formula & symmetry & case & theory & remark & result \\
\hline
LaScB3Pd3 & Cmcm & - & ML-DFT-r2SCAN & - & K0 143 GPa \\
GeSi5As4 & C2/m & interstitial Ge & ML-DFT-HSE06 & further charges may be stable & transition level ε(0/+) measured from the VBM 0.61 eV \\
EuFrS2 & R-3m & - & ML-r2SCAN+rVV10 & - & ħω_p 1.13 eV \\
1L-ZrSe2 contacted by In(001) & - & - & ML-r2SCAN+rVV10 with HSE06 band edges & this method failed a lab check & n-SBH 0.24 eV \\